Estimated by a model fitted to DFT

1. c-In₂O₃, defect pair of an As-for-O substitution and interstitial K: ML-predicted HSE06 pair binding energy for Fermi level at the host's own trapped hole's level (positive = bound) -1.38 eV
2. wurtzite BeO, defect pair of a Ca-for-Be substitution and a Na-for-Be substitution: ML-HSE06 pair binding energy for Fermi level at the conduction band minimum (positive = bound) -0.3 eV
3. zinc-blende GaAs in F-43m, C on As's site next to interstitial Na: ML-predicted HSE06 pair binding energy for neutral defects (positive = bound) 1.6 eV
4. rhombohedral LaAlO₃ in R3̄c, rhombohedral, defect pair of an O-on-Al antisite and interstitial Cu: estimated HSE06 pair binding energy for O(Al)²⁻ + Cuᵢ⁺ ⇌ (O(Al)–Cuᵢ)⁻ (positive = bound) 1.99 eV
5. ordered Hf₀.₅Zr₀.₅O₂ in Pc, monoclinic, defect pair of a Ta-for-Hf substitution and a W-for-Hf substitution, alloy with ordered site occupancy: ML-estimated HSE06 pair binding energy for neutral defects (positive = bound) 0.22 eV
6. zinc-blende CdTe in F4̄3m, cubic, defect pair of an In-for-Cd substitution and a S-for-Te substitution: ML-HSE06 pair binding energy for neutral defects (positive = bound) 0.08 eV
7. ferroelectric orthorhombic HfO₂, defect pair of a Br-for-O substitution and a Lu-for-Hf substitution: ML-estimated HSE06 pair binding energy for Br(O)³⁺ + Lu(Hf)⁰ ⇌ (Br(O)–Lu(Hf))³⁺ (positive = bound) 0.59 eV
8. zircon (ZrSiO₄), defect pair of a Ge-for-Si substitution and a Si-on-Zr antisite: ML-estimated HSE06 pair binding energy for neutral defects (positive = bound) 0.4 eV
9. wurtzite GaN in P63mc, vacancy of N next to a vacancy of N: surrogate HSE06 pair binding energy for neutral defects (positive = bound) 1.07 eV
10. zinc-blende InP, defect pair of a Mo-for-In substitution and a Si-for-In substitution: ML-HSE06 pair binding energy for Mo(In)⁰ + Si(In)⁺ ⇌ (Mo(In)–Si(In))⁺ (positive = bound) 0.05 eV
11. 4H-SiC in P63mc, P on Si's site next to interstitial Ni: ML-estimated HSE06 pair binding energy for P(Si)⁺ + Niᵢ⁺ ⇌ (P(Si)–Niᵢ)²⁺ (positive = bound) -0.51 eV
12. β-Si3N4 in P63/m, Sn on Si's site next to interstitial H: estimated HSE06 pair binding energy for Sn(Si)²⁻ + Hᵢ⁻ ⇌ (Sn(Si)–Hᵢ)³⁻ (positive = bound) -0.71 eV
13. 2H-WSe₂ in P6₃/mmc, hexagonal, defect pair of a Sn-for-W substitution and a Sr-for-W substitution: ML-HSE06 pair binding energy for Sn(W)⁻ + Sr(W)⁻ ⇌ (Sn(W)–Sr(W))²⁻ (positive = bound) 0.47 eV
14. alpha-quartz SiO₂, defect pair of a Se-for-O substitution and a native O interstitial: surrogate HSE06 pair binding energy for Fermi level at the valence band maximum (positive = bound) 2.66 eV
15. cuprite Cu₂O, defect pair of a F-for-O substitution and a La-for-Cu substitution: surrogate HSE06 pair binding energy for Fermi level at the valence band maximum (positive = bound) -0.02 eV
16. alpha-Al2O3 in R-3c, Ga on Al's site next to interstitial Li: ML-estimated HSE06 pair binding energy for Ga(Al)²⁻ + Liᵢ⁺ ⇌ (Ga(Al)–Liᵢ)⁻ (positive = bound) 1.77 eV
17. zinc-blende AlAs in F-43m, vacancy of As next to interstitial Cr: ML-estimated HSE06 pair binding energy for V(As)⁰ + Crᵢ⁺ ⇌ (V(As)–Crᵢ)⁺ (positive = bound) 1.74 eV
18. rutile SnO₂, defect pair of a Ba-for-Sn substitution and a C-for-Sn substitution: ML-HSE06 pair binding energy for Fermi level at the valence band maximum (positive = bound) 1.63 eV
19. α-SnO in P4/nmm, tetragonal, defect pair of a Mg-for-Sn substitution and a Zn-for-Sn substitution: ML-HSE06 pair binding energy for Mg(Sn)⁰ + Zn(Sn)⁰ ⇌ (Mg(Sn)–Zn(Sn))⁰ (positive = bound) 0.22 eV
20. CuAu-type In₀.₅Ga₀.₅As, defect pair of a W-for-Ga substitution and a Ga-site vacancy, alloy with ordered site occupancy: ML-predicted HSE06 pair binding energy for W(Ga)⁺ + V(Ga)²⁻ ⇌ (W(Ga)–V(Ga))⁻ (positive = bound) 1.2 eV
21. β-Ga2O3 in C2/m, Nb on Ga's site next to interstitial Ga: ML-estimated HSE06 pair binding energy for Nb(Ga)⁰ + Gaᵢ⁺ ⇌ (Nb(Ga)–Gaᵢ)⁺ (positive = bound) 0.68 eV
22. rutile GeO₂, defect pair of interstitial Fe and interstitial Ni: estimated HSE06 pair binding energy for Feᵢ³⁺ + Niᵢ²⁺ ⇌ (Feᵢ–Niᵢ)⁵⁺ (positive = bound) -1.75 eV
23. cubic Sc₂O₃ in Ia3̄, cubic, defect pair of a Se-for-O substitution and interstitial Mn: ML-estimated HSE06 pair binding energy for Se(O)⁰ + Mnᵢ²⁺ ⇌ (Se(O)–Mnᵢ)²⁺ (positive = bound) 0.39 eV
24. wurtzite ZnO, defect pair of a Mg-for-Zn substitution and an Y-for-Zn substitution: ML-HSE06 pair binding energy for Fermi level in the middle of the gap (positive = bound) 0.01 eV